1. Cs1 La1 O2 [R-3m]: ML-r2SCANh static ε_r 23.2
2. Na3Mg2Ni3S3O12F7 [P-1]: ML-r2SCAN+U and HSE06 static ε_r 7.0
3. Br1 O3 Rb1 [R3m]: ML-DFT-r2SCAN static ε_r 5.74
4. Ni13 O16 Rh2 [R-3m]: ML-r2SCAN+U, with HSE06's ε∞ static ε_r 10.5
5. Bi6 O20 Sr1 V4 [P-1]: ML-DFT-HSE06 static ε_r 33.9
6. Hf1 O8 Re2 S1 [P21]: ML-r2SCAN+U and HSE06 static ε_r 9.2
7. Ba1 O4 Te1 [Pbcn]: ML-r2SCANh static ε_r 9.7
8. BaIn2Se4 [Cccm]: ML-r2SCAN and r2SCAN+rVV10 static ε_r 9.8